These calculated values have been blurred a little, so none is exact

polar orthorhombic HfO2, first-neighbour pair formed by Mg substituting for Hf and one N atom in place of a host O atom; approximate HSE06 (remark: the host may rearrange around Mg_Hf–N_O(0)); complex binding energy, Mg_Hf(-2) + N_O(+2) → Mg_Hf–N_O(0) 1.53 eV